Within ML-r2SCAN, Ti4CoSb2 (space group I4/mcm) is found to have a shear modulus G of 61 GPa.
Within ML-RPBE, the (301) surface of V8Si (space group I4/mmm) is found to have an adsorption energy of atomic nitrogen at the GGA-RPBE level of -2.4 eV.